| compound | method | remark | metal gate effective work function [eV] |
|---|---|---|---|
| LaOs/a-Al2O3 | ML-r2SCAN | a learned potential made the glass; this method failed a lab check | 3.31 |
| crystalline Ti3AlC4/a-HfO2 | ML-r2SCAN | a learned potential made the glass; this method failed a lab check | 3.52 |